A fitted model's guesses for real and hypothetical materials.

We ran ML-r2SCAN+rVV10 with HSE06 band edges on P6/mmm YSi2(10-11) on C2/c Y2SiO5(10-1) (remark: this method failed a lab check) and found that its φBp is 4.52 eV.
When SrGa4O7(001) covered by Ag2F(10-10) is calculated with ML-r2SCAN+rVV10 with HSE06 band edges (remark: this method failed a lab check), the φBp is 2.37 eV.